A fitted model's guesses for real and hypothetical materials (not calculations).

Q: What does ML-HSE06 hybrid DFT give for YSiOxNy glass (Y:Si = 61:39, O:N = 87:13) (remark: a learned potential made the glass)?
A: The estimated gap with tail states is 4.7 eV.

Task: estimate the ML-r2SCAN meta-GGA result for Si0.54Y0.46O1.77 glass (remark: a learned potential made the glass).
Answer: estimated gap with tail states 4.7 eV

Q: What does ML-r2SCAN meta-GGA give for Si0.58Al0.38Mg0.04O1.77 glass (remark: a learned potential made the glass)?
A: The estimated gap with tail states is 4.6 eV.

Task: estimate the ML-HSE06 hybrid DFT result for Ge56Sb12Se32 glass (remark: a learned potential made the glass).
Answer: estimated gap without tail states 1.5 eV

Task: estimate the ML-r2SCAN+D3 result for As44Sb16Se25Te15 glass (remark: a learned potential made the glass).
Answer: estimated gap without tail states 1.3 eV

Q: What does ML-HSE06 hybrid DFT give for SiTaOxNy glass (Si:Ta = 60:40, O:N = 86:14) (remark: a learned potential made the glass)?
A: The estimated gap with tail states is 3.8 eV.

Task: estimate the ML-HSE06 hybrid DFT result for As22Sb12Se5Si16Te45 glass (remark: a learned potential made the glass).
Answer: estimated gap without tail states 1.6 eV

Q: What does ML-HSE06 hybrid DFT give for Ga12S29Sb12Se47 glass (remark: a learned potential made the glass)?
A: The estimated gap without tail states is 1.7 eV.

Q: What does ML-r2SCAN+D3 give for Ge30Se41Te29 glass (remark: a learned potential made the glass)?
A: The estimated gap without tail states is 1.3 eV.

Q: What does ML-r2SCAN meta-GGA give for SiAlYOxNy glass (Si:Al:Y = 69:20:11, O:N = 75:25) (remark: a learned potential made the glass)?
A: The estimated gap with tail states is 3.7 eV.

Q: What does ML-r2SCAN meta-GGA give for SrAlSiOxNy glass (Sr:Al:Si = 34:35:31, O:N = 80:20) (remark: a learned potential made the glass)?
A: The estimated gap with tail states is 3.2 eV.

Q: What does ML-r2SCAN meta-GGA give for MgGeOxNy glass (Mg:Ge = 67:33, O:N = 79:21) (remark: a learned potential made the glass)?
A: The estimated gap with tail states is 2.8 eV.

Q: What does ML-r2SCAN meta-GGA give for SiTaAlOxNy glass (Si:Ta:Al = 82:12:6, O:N = 76:24) (remark: a learned potential made the glass)?
A: The estimated gap with tail states is 2.7 eV.

Task: estimate the ML-HSE06 hybrid DFT result for Ti0.43Si0.4Y0.17O1.915 glass (remark: a learned potential made the glass).
Answer: estimated gap with tail states 4.4 eV

Task: estimate the ML-r2SCAN meta-GGA result for Ga0.95Sc0.05O1.5 glass (remark: a learned potential made the glass).
Answer: estimated gap with tail states 3.2 eV

Q: What does ML-r2SCAN+D3 give for Ge24S63Te13 glass (remark: a learned potential made the glass)?
A: The estimated gap without tail states is 2.0 eV.